Machine-learning estimates, not calculations

Within surrogate HSE06, a nearest-neighbor pair of Be replacing a Si atom and Al in place of one Si atom in α-quartz SiO2 is found to have a binding energy of the -3 complex of -2.1 eV.

Within ML-predicted HSE06, Cl on O's site next to W on Ga's site in β-Ga2O3 (C2/m) is found to have a fixed-charge binding energy (q = +1) of 0.01 eV.

Be on W's site next to a vacancy of W in 2H-WSe2 was studied in ML-HSE06, where its binding energy with the Fermi level at the valence band's top equals 1.64 eV.

A complex of a Be_Si substitution and interstitial Li in 4H-SiC was studied in ML-estimated HSE06, where its pair binding energy at total charge -1 equals 2.1 eV.